Machine-learning estimates, not calculations

{"formula": "diamond-cubic Ge", "case": "N_Ge-Pd_Ge complex", "xc": "ML-predicted HSE06", "fixed-charge binding energy for N_Ge(-1) + Pd_Ge(0) → N_Ge–Pd_Ge(-1) [eV]": 1.43}
{"formula": "monoclinic HfO2", "sg": "P21/c", "case": "nearest-neighbor pair of Na on the Hf site and La substituting for Hf", "xc": "ML-estimated HSE06", "neutral binding energy [eV]": 0.99}
{"formula": "bulk hexagonal BN", "case": "B on N's site next to Cd on B's site", "xc": "ML-estimated HSE06", "binding energy (positive if they attract) (B_N(+1) + Cd_B(+1) + h⁺ → B_N–Cd_B(+3)) [eV]": 4.85}
{"formula": "beta-Ga2O3", "sg": "C2/m", "case": "1NN complex of the Zr-on-Ga substitution with the Ag-on-Ga substitution", "xc": "ML-estimated HSE06", "pair binding energy (Ag_Ga(0) + Zr_Ga(+1) → Ag_Ga–Zr_Ga(+1)) [eV]": 0.17}
{"formula": "Si-I", "case": "Fe interstitial and P substituting for Si on neighbouring sites", "xc": "ML-HSE06", "binding energy associated with P_Si(+1) + Fe_i(+1) → P_Si–Fe_i(+2) [eV]": -0.47}
{"formula": "alpha-quartz SiO2", "sg": "P3221", "case": "N atom occupying an O site paired with a N atom at an interstitial site", "xc": "ML-HSE06", "binding energy evaluated at mid-gap [eV]": 2.51}
{"formula": "zinc-blende GaP", "case": "complex of a C atom occupying a Ga site and K at a Ga site", "xc": "ML-estimated HSE06", "pair binding energy (C_Ga(0) + K_Ga(-2) → C_Ga–K_Ga(-2)) [eV]": 0.94}
{"formula": "ZnTe", "sg": "F-43m", "case": "1NN complex of Y on the Zn sublattice with the V_Zn defect", "xc": "ML-estimated HSE06", "binding energy (positive if they attract) (Y_Zn(+1) + v_Zn(-2) → Y_Zn–v_Zn(-1)) [eV]": 0.84}
{"formula": "4H-SiC", "case": "H_i-Na_i pair", "xc": "ML-estimated HSE06", "energy gain upon H_i(+1) + Na_i(+1) → H_i–Na_i(+2) [eV]": -0.08}
{"formula": "HfZrO4", "sg": "Pc", "case": "C atom at an interstitial site beside Ti at a Hf site, an ordered alloy", "xc": "ML-predicted HSE06", "fixed-charge binding energy (q = +2) [eV]": 1.08}
{"formula": "hafnon (HfSiO4)", "case": "Mn on Hf's site next to Zr on Si's site", "xc": "surrogate HSE06", "binding energy (attraction positive) for Mn_Hf(+1) + Zr_Si(0) → Mn_Hf–Zr_Si(+1) [eV]": 0.45}
{"formula": "wurtzite AlN", "case": "first-neighbour pair formed by interstitial Na and the O-on-N substitution", "xc": "ML-predicted HSE06", "binding energy (positive if they attract) (Fermi level at mid-gap) [eV]": -0.67}
{"formula": "bromellite (BeO)", "case": "N_O-Se_O complex", "xc": "ML-estimated HSE06", "complex binding energy for total charge +3 [eV]": 0.54}
{"formula": "zinc-blende InP", "sg": "F-43m", "case": "calcium substituting for indium paired with a Cr_i interstitial", "xc": "estimated HSE06", "charge-neutral pair binding energy [eV]": 1.65}
{"formula": "zinc-blende BAs", "case": "Cl on the As sublattice adjacent to the Sn_B substitutional defect", "xc": "estimated HSE06", "fixed-charge binding energy for Cl_As(+1) + Sn_B(+1) → Cl_As–Sn_B(+2) [eV]": -0.02}
{"formula": "crystalline InGaZnO4, with Ga and Zn ordered in rows", "case": "Ga on Zn's site next to Zr on Zn's site", "xc": "surrogate HSE06", "binding energy with pair and constituents neutral [eV]": -0.61}
{"formula": "Cu2O", "sg": "Pn-3m", "case": "F interstitial beside Na at a Cu site", "xc": "ML-predicted HSE06", "binding energy (positive if they attract) (Na_Cu(0) + F_i(-1) → Na_Cu–F_i(-1)) [eV]": 0.59}
{"formula": "wurtzite GaN", "sg": "P63mc", "case": "interstitial F directly beside an extra Mn atom between lattice sites", "xc": "ML-HSE06", "complex binding energy for total charge 0 [eV]": 1.04}
{"formula": "α-Al2O3", "case": "Na on the Al sublattice adjacent to C on the Al sublattice", "xc": "ML-estimated HSE06", "binding energy (positive if they attract) (between neutral defects) [eV]": 5.31}
{"formula": "m-ZrO2", "case": "complex of a N atom occupying an O site and a N_i interstitial", "xc": "ML-HSE06", "binding energy associated with N_O(+4) + N_i(+3) → N_O–N_i(+7) [eV]": -0.7}
{"formula": "argutite (GeO2)", "case": "S on O's site next to a vacancy of Ge", "xc": "surrogate HSE06", "binding energy of the +3 complex [eV]": 7.62}
{"formula": "rhombohedral LaAlO3", "case": "Y_La-Zn_La complex", "xc": "surrogate HSE06", "binding energy with pair and constituents neutral [eV]": 0.07}
{"formula": "β-Si3N4", "sg": "P63/m", "case": "complex of the P_N substitutional defect and a single As atom replacing Si at nearest-neighbour separation", "xc": "ML-predicted HSE06", "equilibrium binding energy at the valence band's top [eV]": -0.46}
{"formula": "2H-MoS2", "sg": "P63/mmc", "case": "O_S-N_i complex", "xc": "ML-estimated HSE06", "binding energy in the neutral charge state [eV]": 0.5}